Hf1 Li2 Mg1 O4 (P-4m2) by ML-r2SCAN meta-GGA -> static permittivity 26
As12 Ca1 P4 Ru4 Sr3 (P-1) by ML-r2SCAN and HSE06 -> static permittivity 23